formula & space group & case & functional & remark & result \\
\hline
Ca2MgS3 & Immm & - & ML-r²SCAN with spin–orbit coupling & - & conduction spin splitting coefficient α 0.0000 eV Å \\
Na3SrTeSeF10 & P-1 & - & ML-DFT (r2SCAN) & - & hole Frohlich coupling 18.7 \\
SnZn5 & Pm-3m & - & ML-DFT (r2SCAN) & - & unscreened plasma energy of free electrons 10.21 eV \\
Ni4Mg18Sc17 & I4/mmm & - & ML-DFT (r2SCAN) & - & magnetisation 0.023 T \\
lanthanum yttrium sulfide & Pnma & - & ML-DFT (r2SCAN) & - & vibrational free energy (100 K) 29.9 meV/atom \\
Pb3Zr5Si & P63/mcm & - & ML-DFT (r2SCAN) & - & interband ε2 (1 eV) 22.5 \\
LaPS & Pnma & - & ML-r²SCAN shifted to the HSE06 gap & - & onset of direct absorption at 1 per μm 1.34 eV \\
ZnMoNi6 & P4/mmm & - & ML-DFT (r2SCAN) & - & universal anisotropy index 0.58 \\
HfPdBi2S6 & P21 & - & ML-r²SCAN+rVV10 & - & cohesive energy 4.27 eV/atom \\
Bi2ErO4Cl & P4/mmm & Pr_Er, optimal growth conditions for forming the defect & ML-r²SCAN with HSE06 band edges & further charges may be stable & formation energy with Fermi level at valence band top (charge 0) 0.12 eV \\
ZrCrCeO6 & P42nm & - & ML-hybrid DFT (HSE06) & - & volume 12.2 Å³ per atom \\
Ag(HF2)F4 & C2 & - & ML-r²SCAN+rVV10 shifted to the HSE06 gap & - & Abbe number 6.11 \\
MnLi2GeO4 (010) & Pmn21 & from the bulk band edges & ML-hybrid DFT (HSE06) & - & electron affinity 1.94 eV \\
Pd6TiSc5 & Immm & - & ML-DFT (r2SCAN) & - & reflectance (633 nm) 58.2 % \\
Be2HfC2 & P21/c & - & ML-DFT (r2SCAN) & - & density 7.73 g/cm³ \\
AuAg4Zn6AlTi2 & P-4m2 & - & ML-DFT (r2SCAN) & - & permittivity at 633 nm (ε1) -1.2 \\